Output of a DFT surrogate

Q: What does ML-r2SCAN with HSE06 band edges give for PtCoO2/Ge(111) (remark: this method failed a lab check)?
A: The electron injection barrier is 0.36 eV.

Task: estimate the ML-HSE06 hybrid DFT result for Co4BiSO10 [P42nm].
Answer: estimated energy gap 2.22 eV

Task: estimate the ML model of a learned potential result for non-crystalline Si0.67Mg0.17Al0.16O1.75.
Answer: density 2.37 g/cc

Q: What does ML-r2SCAN meta-GGA give for a (110) slab of silver zinc gallium telluride (AgZnGaTe3) [C222_1]?
A: The ionization potential (IP) is 5.38 eV.

Q: What does ML-r2SCAN+rVV10 give for the Gd-Ag-Sn-Au compound Gd4AgSn4Au [Pmmm]?
A: The estimated energy gap is 0.00 eV.

Task: estimate the ML-r2SCAN meta-GGA result for ReBe3Li6B10O24 [P-1].
Answer: estimated energy gap 0.93 eV

Q: What does ML-r2SCAN+U give for Sr2AgF6 [P21/c]?
A: The enthalpy of formation is -3.23 eV per atom.

Task: estimate the ML-r2SCAN+rVV10 with HSE06 band edges result for Fm-3m HgF2(110) on P3221 SiO2(01-11), fit 3.
Answer: barrier height for holes going from HgF2 to SiO2 0.05 eV

Q: What does ML-r2SCAN meta-GGA give for a (100) slab of aluminum rhenium oxide (Al3ReO8) [C2]?
A: The ionization potential (IP) is 7.49 eV.

Q: What does ML-r2SCAN meta-GGA give for Ta6CoSn2 [P-62m]?
A: The unscreened plasma frequency is 2.87 eV.

Task: estimate the ML-r2SCAN+rVV10 result for copper barium tin oxide (Cu2BaSnO4) [P2_1].
Answer: estimated energy gap 0.89 eV

Task: estimate the ML-r2SCAN meta-GGA result for a (001) slab of Ta-Co-Cu compound Ta4Co3Cu2 [I4/mcm].
Answer: r²SCAN ΔE_ads(H) -0.88 eV